Ca6ThO8(111) [Fm-3m] by ML-r2SCAN meta-GGA → surface energy 1.34 J/m2